Neural-network predictions

## monoclinic TcO2, at 300 K
ML-DFT-r2SCAN results
isotopically pure lattice thermal conductivity: 33 W/(m K)

## orthorhombic LaMgLiO3 (Cmc2_1, orthorhombic)
ML-DFT-r2SCAN results
mean lattice thermal conductivity with one isotope of each element at 300 K by the Boltzmann equation in r2SCAN: 3.9 W/(m K)

## Tl4Ba8MgSi2Te19 (C2), temperature: 300
ML-r²SCAN+rVV10 results
mean lattice thermal conductivity with one isotope of each element at 300 K by the Boltzmann equation in r2SCAN: 0.280 W/(m K)

## monoclinic IrBe2La3Sr3O11 (P2_1/c, monoclinic), at 300 K
ML-DFT-r2SCAN results
isotopically pure lattice thermal conductivity: 2.24 W/(m K)

## triclinic PbNa2P2O7 (P-1, triclinic)
ML-DFT-r2SCAN results
mean lattice thermal conductivity with one isotope of each element at 300 K by the Boltzmann equation in r2SCAN: 1.01 W/(m K)

## schafarzikite-type MgSb2O4
ML-DFT-r2SCAN results
mean lattice thermal conductivity with one isotope of each element at 300 K by the Boltzmann equation in r2SCAN: 4.6 W/(m K)

## orthorhombic Y2Sr2Se5 (Cmcm, orthorhombic), at 300 K
ML-r²SCAN+rVV10 results
isotopically pure lattice thermal conductivity: 2.36 W/(m K)

## monoclinic Sr2O5S (C2/m, monoclinic), at 300 K
ML-DFT-r2SCAN results
isotopically pure lattice thermal conductivity: 1.45 W/(m K)

## tetragonal PbCaTe2 (P4/nmm, tetragonal), at 300 K
ML-r²SCAN+rVV10 results
isotopically pure lattice thermal conductivity: 2.01 W/(m K)

## cubic FeLiK2F6 (Fm-3m, cubic), at 300 K
ML-r²SCAN+U results
isotopically pure lattice thermal conductivity: 1.84 W/(m K)

## Na2InScSn4 (P21), temperature: 300
ML-r²SCAN+rVV10 results
mean lattice thermal conductivity with one isotope of each element at 300 K by the Boltzmann equation in r2SCAN: 0.95 W/(m K)

## rhombohedral AlCdSbTe (R3m, rhombohedral)
ML-DFT-r2SCAN results
mean lattice thermal conductivity with one isotope of each element at 300 K by the Boltzmann equation in r2SCAN: 8.7 W/(m K)

## Y6ScSi2S14 (P1), at 300 K
ML-DFT-r2SCAN results
isotopically pure lattice thermal conductivity: 1.66 W/(m K)

## Cd3V2O8 (Cmce), at 300 K
ML-r²SCAN+U results
isotopically pure lattice thermal conductivity: 2.35 W/(m K)

## orthorhombic Au2CuAl6Se9Cl3 (Ama2, orthorhombic)
ML-DFT-r2SCAN results
mean lattice thermal conductivity with one isotope of each element at 300 K by the Boltzmann equation in r2SCAN: 0.51 W/(m K)

## trigonal ScFeAg2O4 (P-3m1, trigonal), at 300 K
ML-r²SCAN+U results
isotopically pure lattice thermal conductivity: 18.6 W/(m K)

## triclinic TiNd4SiO10 (P-1, triclinic)
ML-DFT-r2SCAN results
mean lattice thermal conductivity with one isotope of each element at 300 K by the Boltzmann equation in r2SCAN: 2.38 W/(m K)

## rhombohedral Ga4Li3AsS6 (R3, rhombohedral), temperature: 300
ML-DFT-r2SCAN results
mean lattice thermal conductivity with one isotope of each element at 300 K by the Boltzmann equation in r2SCAN: 13.2 W/(m K)

## NaSrSb3Te4Se2 (P21/m), at 300 K
ML-DFT-r2SCAN results
isotopically pure lattice thermal conductivity: 0.66 W/(m K)

## tetragonal Mn2SrAs2 (I4/mmm, tetragonal), at 300 K
ML-DFT-r2SCAN results
isotopically pure lattice thermal conductivity: 3.05 W/(m K)

## orthorhombic BiPb2TlO4 (Cmm2, orthorhombic), at 300 K
ML-DFT-r2SCAN results
isotopically pure lattice thermal conductivity: 1.42 W/(m K)

## triclinic C8H16N2O6S (P-1, triclinic), temperature: 300
ML-DFT-r2SCAN results
mean lattice thermal conductivity with one isotope of each element at 300 K by the Boltzmann equation in r2SCAN: 1.44 W/(m K)

## triclinic GeNb2S6 (P-1, triclinic), at 300 K
ML-r²SCAN+rVV10 results
isotopically pure lattice thermal conductivity: 5.5 W/(m K)

## orthorhombic Al6Mg4TeSe2S8 (Pmn2_1, orthorhombic), temperature: 300
ML-DFT-r2SCAN results
mean lattice thermal conductivity with one isotope of each element at 300 K by the Boltzmann equation in r2SCAN: 8.7 W/(m K)